ML estimates for real and hypothetical materials (not simulated directly)

* Sr₆ZrVCu₂As₈Pd₆ [#164]: ML-DFT-r2SCAN unscreened plasma energy of the conduction electrons 2.5 eV
* Y₆MgIn₂Ge₂Pd [#164]: ML-DFT-r2SCAN unscreened plasma energy of the conduction electrons 2.3 eV
* Ni₂Hf₂Au₃ [#12]: ML-DFT-r2SCAN unscreened plasma energy of the conduction electrons 3.7 eV
* SmCuAl₃ [#10]: ML-DFT-r2SCAN unscreened plasma energy of the conduction electrons 4.0 eV
* Fe₇SnIr₄ [#47]: ML-DFT-r2SCAN unscreened plasma energy of the conduction electrons 3.8 eV
* Sr₂Pt₂In [#71]: ML-DFT-r2SCAN unscreened plasma energy of the conduction electrons 4.2 eV
* Sn₃Zr₂Y₂ [#12]: ML-DFT-r2SCAN unscreened plasma energy of the conduction electrons 2.4 eV
* GeAuSn₄ [#10]: ML-DFT-r2SCAN unscreened plasma energy of the conduction electrons 6.8 eV
* HfRhAl [#62]: ML-DFT-r2SCAN unscreened plasma energy of the conduction electrons 3.4 eV
* Ca₅N₄V [#123]: ML-DFT-r2SCAN unscreened plasma energy of the conduction electrons 1.3 eV
* La9P2In3Si7 [P-6]: ML-DFT-r2SCAN unscreened plasma energy of the conduction electrons 1.5 eV
* Y4MnZn3 [P4/mmm]: ML-DFT-r2SCAN unscreened plasma energy of the conduction electrons 3.5 eV
* LaRhIn₆ [#123]: ML-DFT-r2SCAN unscreened plasma energy of the conduction electrons 4.7 eV
* NbV₂W₃ [#12]: ML-DFT-r2SCAN unscreened plasma energy of the conduction electrons 6.1 eV
* SrLa₃Mg₄Si₈Pt₈ [#164]: ML-DFT-r2SCAN unscreened plasma energy of the conduction electrons 4.1 eV
* RhAl2 [P63/mmc]: ML-DFT-r2SCAN unscreened plasma energy of the conduction electrons 4.9 eV
* MgPd₆Sb₄ [#187]: ML-DFT-r2SCAN unscreened plasma energy of the conduction electrons 4.1 eV
* Ca₅Ag₂Ge [#140]: ML-DFT-r2SCAN unscreened plasma energy of the conduction electrons 2.2 eV
* La₃Ir₂Cu₃ [#63]: ML-DFT-r2SCAN unscreened plasma energy of the conduction electrons 2.4 eV
* Y12Cu6Bi [Im-3]: ML-DFT-r2SCAN unscreened plasma energy of the conduction electrons 1.5 eV
* ZrZn₂P₂ [#10]: ML-DFT-r2SCAN unscreened plasma energy of the conduction electrons 3.2 eV
* Ti₄Ge₂CN [#164]: ML-DFT-r2SCAN unscreened plasma energy of the conduction electrons 4.7 eV
* WAl₃ [#166]: ML-DFT-r2SCAN unscreened plasma energy of the conduction electrons 2.8 eV
* CuNi₃Al₂ [#191]: ML-DFT-r2SCAN unscreened plasma energy of the conduction electrons 5.3 eV